Machine-learning estimates, not calculations

According to surrogate r²SCAN+rVV10, a Re(0001)/Lu₂Si₂O₇(110) stack (remark: this method failed a lab check: work of separation) has an ideal work of separation of 1.2 J m-2.
According to surrogate r²SCAN+rVV10, a Zr₂N₂S(0001)/V₂O₅(001) stack has an ideal work of separation of 0.8 J m-2.
At the surrogate r²SCAN+rVV10 level, Ca(001) bonded to Nb₂C(011̄1) (remark: this method has passed no lab check, and failed one on pairs that react) shows an ideal work of separation of 1.9 J m-2.
According to surrogate r²SCAN+rVV10, R-3m MoB2(10-14) on P63/mmc PdTe(10-10) has an ideal work of separation of 1.6 J m-2.
According to surrogate r²SCAN+rVV10, a LaS(100)/hexagonal C(0001) stack has an ideal work of separation of 0.5 J m-2.
According to surrogate r²SCAN+rVV10, a Re(0001)/PtTe₂(0001) stack has an ideal work of separation of 1.8 J m-2.
At the surrogate r²SCAN+rVV10 level, P-6m2 InSe(0001) on Pn-3m Cu2O(111) shows an ideal work of separation of 0.6 J m-2.
At the surrogate r²SCAN+rVV10 level, an AlB₂(0001)/SrMg₂N₂(0001) stack (remark: this method failed a lab check: work of separation) shows an ideal work of separation of 1.3 J m-2.